Estimated by a model fitted to DFT

| Crystal | Functional | Remark | Work of separation [J/m²] |
|---|---|---|---|
| Fd-3m Bi2Ir2O7(110) on Fm-3m Fe3Al(110) | surrogate r2SCAN+rVV10 | - | 3.65 |
| R-3c Ga2O3(0001) on P63/mmc SrAgP(0001) | surrogate r2SCAN+rVV10 | - | 1.64 |
| MgO (100) (Fm-3m) on LiBr (100) (Fm-3m) | surrogate r2SCAN+rVV10 | - | 0.35 |
| Th (110) (Fm-3m) on CdSe (11-20) (P6_3mc) | surrogate r2SCAN+rVV10 | this method failed a lab check: work of separation | 1.87 |
| Nb3Ge (100) (Pm-3n) on Th (110) (Fm-3m) | surrogate r2SCAN+rVV10 | - | 3.34 |
| P-3m1 Ge2As2Te5(0001) on I41/amd YVO4(100) | surrogate r2SCAN+rVV10 | - | 0.34 |
| P63/mmc Hf(0001) on Cmcm Fe3Al2Si4(001) | surrogate r2SCAN+rVV10 | - | 4.24 |
| Im-3m Ta(100) on Pm-3m YPt3(110) | surrogate r2SCAN+rVV10 | - | 5.32 |